Machine-learning estimates, not calculations

Calculations on ThP(100)/NbB2(0001) with surrogate r2SCAN+rVV10 yield a work of interfacial separation of 3.08 J/m2.
Calculations on Ta2C(0001)/TbMg(110) with surrogate r2SCAN+rVV10 yield a work of interfacial separation of 2.91 J/m2.
With surrogate r2SCAN+rVV10, we obtain for Y3Ge5(010)/SiTe2(10-10) a work of interfacial separation of 1.29 J/m2.
With surrogate r2SCAN+rVV10, we obtain for PdP2O6(210)/CaZn2P2(10-11) a work of interfacial separation of 1.36 J/m2.
Calculations on IrO2(100)/NbAu2(10-10) with surrogate r2SCAN+rVV10 yield a work of interfacial separation of 5.41 J/m2.
Calculations on NbP(001)/VIr3(100) with surrogate r2SCAN+rVV10 yield a work of interfacial separation of 5.17 J/m2.
With surrogate r2SCAN+rVV10, we obtain for PdCu3(110)/ZnO(11-20) (remark: this method failed a lab check: work of separation) a work of interfacial separation of 1.65 J/m2.
Calculations on Cd(10-10)/cubic SrZrO3(110) with surrogate r2SCAN+rVV10 (remark: this method failed a lab check: work of separation) yield a work of interfacial separation of 0.62 J/m2.
Calculations on CoGa(110)/Hf5Ge3(10-10) with surrogate r2SCAN+rVV10 yield a work of interfacial separation of 3.82 J/m2.
Calculations on Co2FeAl(100)/FeCo(110) with surrogate r2SCAN+rVV10 yield a work of interfacial separation of 4.4 J/m2.
Calculations on PtP2(110)/SrF2(110) with surrogate r2SCAN+rVV10 yield a work of interfacial separation of 0.55 J/m2.
With surrogate r2SCAN+rVV10, we obtain for CoSi2(110)/Ba3SnO(100) a work of interfacial separation of 2 J/m2.
Calculations on ScAlN2(100) [wurtzite (11-20)]/Ba2MgWO6(111) with surrogate r2SCAN+rVV10 yield a work of interfacial separation of 1.71 J/m2.
Calculations on Pm-3m TbHg(110) on P6/mmm AlB2(10-11) with surrogate r2SCAN+rVV10 yield a work of interfacial separation of 2.37 J/m2.
With surrogate r2SCAN+rVV10, we obtain for TbTe(100)/Ta3B2(110) a work of interfacial separation of 2.22 J/m2.
Calculations on TaN(11-20) [P-62m]/MnAl(001) with surrogate r2SCAN+rVV10 yield a work of interfacial separation of 3.5 J/m2.